compound  symmetry  system  method  remark  result
Ba3RaTi4O12  I4mm  Er on Ba's site  an ML model of the study of a defect (r2SCAN, against HSE06's band edges)  further charges may be stable  defect's formation energy in mid-gap, under the growth that favours it -0.57 eV
GaTa3N6  Pna21, orthorhombic  carbon replacing nitrogen, growth conditions most conducive to defect formation  ML-r2SCAN with HSE06 band edges  further charges may be stable  formation energy with Fermi level in mid gap 2.22 eV
Te2O3Cl2  P-1  interstitial Te, in the growth that favours it most  ML-r2SCAN+rVV10 with HSE06 band edges  further charges may be stable  formation energy with Fermi level in mid gap 2.50 eV
LaLiOS  P4/nmm  S on O's site, in the growth that favours it most  ML-r2SCAN with HSE06 band edges  further charges may be stable  formation energy with Fermi level in mid gap 2.04 eV